Machine-learning estimates, not calculations

With surrogate r²SCAN+rVV10, we obtain for I-42d AgAlSe2(101) on P42/mnm TiO2(110) a work of separation of 0.98 J/m².
With surrogate r²SCAN+rVV10, we obtain for CsCl-type YAg (110) on orthorhombic SrCaSn (100) (remark: this method failed a lab check: work of separation) a work of separation of 1.11 J/m².
With surrogate r²SCAN+rVV10, we obtain for cubic YSe (100) on tetragonal MnO<sub>2</sub> (100) (remark: this method failed a lab check: work of separation) a work of separation of 2.87 J/m².
Calculations on CsCl-type ErMg (110) on tetragonal Zr<sub>5</sub>Te<sub>4</sub> (100) with surrogate r²SCAN+rVV10 yield a work of separation of 1.47 J/m².
Calculations on cubic CoCr<sub>2</sub>O<sub>4</sub> (111) on hexagonal K<sub>3</sub>Sb (0001) with surrogate r²SCAN+rVV10 yield a work of separation of 1.52 J/m².
Calculations on cubic PbS (100) on tetragonal RbN<sub>3</sub> (112) with surrogate r²SCAN+rVV10 yield a work of separation of 0.27 J/m².
Calculations on Pm-3m TmAu(110) on I23 Bi12GeO20(100) with surrogate r²SCAN+rVV10 (remark: this method failed a lab check: work of separation) yield a work of separation of 2.36 J/m².
Calculations on P63/mmc Tb(10-10) on Fm-3m TaC(100) with surrogate r²SCAN+rVV10 yield a work of separation of 2.72 J/m².
With surrogate r²SCAN+rVV10, we obtain for cubic SrZrO<sub>3</sub> (110) on orthorhombic ThSe<sub>2</sub> (100) a work of separation of 1.17 J/m².
Calculations on Pm-3m NdCd(100) on Fd-3m TiW(110) [bcc (110)] with surrogate r²SCAN+rVV10 yield a work of separation of 2.83 J/m².
With surrogate r²SCAN+rVV10, we obtain for NiAs-type RhTe (10-11) on hexagonal Ta<sub>2</sub>AlC (0001) a work of separation of 3.85 J/m².
Calculations on hexagonal CrSb (10-10) on cubic NiAl (110) with surrogate r²SCAN+rVV10 yield a work of separation of 2.02 J/m².
With surrogate r²SCAN+rVV10, we obtain for MAX-phase Ti<sub>2</sub>GaN (0001) on orthorhombic CaTi<sub>2</sub>O<sub>4</sub> (010) a work of separation of 4.12 J/m².
With surrogate r²SCAN+rVV10, we obtain for cubic SrTl (100) on cubic CaSe (100) (remark: this method failed a lab check: work of separation) a work of separation of 0.81 J/m².
With surrogate r²SCAN+rVV10, we obtain for P63/mmc Pt2B(0001) on R-3m NaYS2(0001) (remark: this method failed a lab check: work of separation) a work of separation of 0.62 J/m².
Calculations on tetragonal Pt<sub>2</sub>Si (112) on rhombohedral LaAlO<sub>3</sub> (01-12) with surrogate r²SCAN+rVV10 (remark: this method failed a lab check: work of separation) yield a work of separation of 1.77 J/m².
Calculations on rhombohedral PdCoO<sub>2</sub> (01-12) on orthorhombic GeSe (100) with surrogate r²SCAN+rVV10 (remark: this method failed a lab check: work of separation) yield a work of separation of 0.89 J/m².
Calculations on B2 NdHg (111) on tetragonal WSi<sub>2</sub> (001) with surrogate r²SCAN+rVV10 yield a work of separation of 2.55 J/m².
Calculations on cubic NaBr (100) on cubic BaZrO<sub>3</sub> (100) with surrogate r²SCAN+rVV10 yield a work of separation of 0.95 J/m².
Calculations on R-3m NaTmS2(10-14) on Amm2 BaTiO3(100) with surrogate r²SCAN+rVV10 yield a work of separation of 1.71 J/m².
Calculations on monoclinic Nb<sub>2</sub>Se (001) on ferroelectric orthorhombic HfO<sub>2</sub> (110) with surrogate r²SCAN+rVV10 (remark: this method failed a lab check: work of separation) yield a work of separation of 1.34 J/m².
Calculations on rutile-type IrO<sub>2</sub> (100) on face-centered cubic Pt (100) with surrogate r²SCAN+rVV10 yield a work of separation of 2.55 J/m².
With surrogate r²SCAN+rVV10, we obtain for TaN (10-11) [P-62m] on cubic LaRu<sub>2</sub> (100) a work of separation of 3.4 J/m².
Calculations on R-3m PtCoO2(0001) on Fddd Ag2SO4(001) with surrogate r²SCAN+rVV10 (remark: this method failed a lab check: work of separation) yield a work of separation of 2.42 J/m².